The numbers that follow are not calculations or measurements: all are machine-learned estimates of what the specified method would give. Some random noise has been added.

Surrogate HSE06 | one C atom in place of a host Ge atom adjacent to one Al atom in an interstitial position in germanium | neutral complex binding energy | 1.17 eV
Within surrogate r2SCAN, the interface segregation energy for Sb at a site normally held by Si in the interfacial region of amorphous Ta0.7La0.3O2.2/Si(001) (remark: an idealized interface; a learned potential made the glass) comes to 0.1 eV.
As for the Au_i defect directly beside the Cl interstitial in bulk 2H-WSe2, the binding energy (separated minus paired, all defects neutral) with surrogate HSE06 comes out at about 1.0 eV.
At the surrogate r2SCAN level, the dopant segregation energy for interstitial Cl at an interface site in the Lu3Si5 (AlB2 type with ordered vacancies)/Si(111) stack (remark: an idealized interface) is about -2.37 eV.
Note on a single W atom replacing Zn in the first coordination shell of Cl at a site normally held by Te in ZnTe (F-43m) (remark: all defects neutral): binding energy with surrogate HSE06 is 0.0 eV.
With the surrogate HSE06 functional, the pairing energy (isolated neutral defects minus neutral pair, positive if bound) for the nearest-neighbour configuration of the Si_Y substitutional defect and Co at an interstitial site in bixbyite Y2O3 works out to about 2.05 eV.
The surrogate HSE06 prediction for the neutral binding energy (referenced to the two isolated neutral defects, positive if pairing is favoured) of one Ni atom in an interstitial position in the first coordination shell of the Li interstitial in bulk hexagonal BN is 1.92 eV.
Entry for an interstitial Mn atom at the interface of Si(001) with an overlayer of PtGe2 (remark: an idealized interface): surrogate r2SCAN interfacial dopant segregation energy = -1.2 eV.
For the Ti(0001)-on-rutile-type ZnF2(100) interface carrying P impurities at 1.1e15 cm⁻² (remark: this method has passed no lab check, and failed one on pairs that react), the surrogate r2SCAN+rVV10 work of separation is about 0.89 J/m².
[surrogate r2SCAN+rVV10] The relaxed separation work (lower of the values for leaving the impurity on the film or on the substrate) for an overlayer of Ru(0001) on baryte-type BaSO4(100) with C at a coverage of 0.83 ML at the buried interface (remark: this method failed a lab check: a work of adhesion's change between two substrates) is 0.62 J/m².
Surrogate r2SCAN | an interstitial vanadium atom in the interfacial region of NbRh3 (relaxed from COD 1539040)/Si(001) (remark: an idealized interface) | best-site segregation energy (interface minus semiconductor interior) | -2.5 eV
The surrogate r2SCAN number for the segregation energy (final minus initial energy as the dopant leaves the semiconductor interior for the best interface site) of the Cr interstitial where La5Si3 meets Ge(111) (remark: an idealized interface) is -1.98 eV.
The surrogate HSE06 prediction for the complex binding energy (sum of the two neutral formation energies minus that of the neutral pair) of the P-on-C substitution as a nearest neighbour of one Sc atom in an interstitial position in 4H-SiC is about 0.38 eV.
Estimated interfacial work of separation (both surfaces relaxed, impurity retained by the one that binds it more strongly) for a layer of Ti(0001) on a substrate of BaO-ended BaZrO3(001) (cubic perovskite structure) with H at a coverage of 0.58 ML sandwiched between them (remark: this method failed a lab check: a work of adhesion's change between two substrates) (surrogate r2SCAN+rVV10): 1.3 J/m².
